A fitted model's guesses:

formula & symmetry & system & functional & remark & result \\
\hline
LiTl3Co2Cl8 & P-3m1 & at 300 K & ML-r²SCAN+U+rVV10 & - & lattice thermal conductivity κ$_{l}$ in the absence of isotopic disorder 0.4 W/(m K) \\
amorphous Zn66Hf34 oxide & - & - & ML-r²SCAN+rVV10 & a learned potential made the glass & energy of formation -2.5 eV per atom \\